Crystal	Theory	Remark	Work of interfacial separation per unit area [J/m^2]
Rh(111)/WSi2(101) interface	ML-r2SCAN+rVV10	this method failed a lab check	4.8
Al(001)/CaZrO3(001) interface	ML-r2SCAN+rVV10	this method failed a lab check	1.3
CuPd(110) on NiSi2(110) (fluorite structure)	ML-r2SCAN+rVV10	this method failed a lab check	3.5
NiAl(110)/LaInO3(001) interface	ML-r2SCAN+rVV10	this method failed a lab check	1.8
Co(0001)/SrHfO3(001) interface	ML-r2SCAN+rVV10	this method failed a lab check	1.5
Fe(110)/SrHfO3(001) interface	ML-r2SCAN+rVV10	this method failed a lab check	1.8
Bi(0001)/NaF(110) interface	ML-r2SCAN+rVV10	this method failed a lab check	0.2
Re(0001)/B-ended Mo2B(001) interface	ML-r2SCAN+rVV10	this method failed a lab check	5.3